Estimates, from a fitted model

For each compound: ML-estimated transverse sound velocity [m/s]; ML-estimated Debye characteristic temperature [K]; ML-estimated volume per atom [Å³]; ML-estimated highest optical phonon frequency [meV]; ML-estimated Young modulus [GPa]
Rb0.85Hf0.15As is 1600 164 34.0 34.7 26
Sr2BeSb2 is 2300 237 30.0 59.6 60
LiCd3AsF12 is 2000 285 13.01 79.5 53
Ti0.25Hf0.75 is 2100 239 21.3 19.7 130
Be2SiP4Ge is 4800 589 16.95 75.8 160
CrTe2Ag is 1600 143 25.0 28.5 48
KP3F16 is 1700 219 14.37 120 16
GaH0.75Li0.25O2 is 3500 529 9.25 248 140
KTaS2 is 2900 335 19.64 49.3 130
Ge0.01Pd0.99 is 1900 272 14.87 26.5 130
NaSmF4 is 2500 359 13.31 50.2 80
TiCu2.93Ag0.07S4 is 2500 296 19.44 53.0 62
Sm0.96Pr0.04 is 1700 165 33.3 15.5 48
Cu0.08Mg1.92Ge0.49Sn0.5As0.01 is 3100 370 22.9 33.9 80
AgI2Cl3 is 1100 119 30.8 33.7 15
NbHo7 is 1800 180 29.4 18.3 62
La3O12Y5 is 3300 432 15.74 73.9 160
CaZrCo is 2200 248 23.3 30.1 54
SmCoSb is 2300 272 21.3 27.6 120
GaSnRh2 is 2400 304 15.06 28.2 170
Cs3Nb2Cl13 is 1400 140 30.4 45.7 16
TiGeI is 2000 209 24.1 38.0 54
Mg2.99Sm0.01As1.35Bi0.65 is 2100 241 23.7 35.0 50
Cs2KI3 is 1300 116 48.2 11.0 15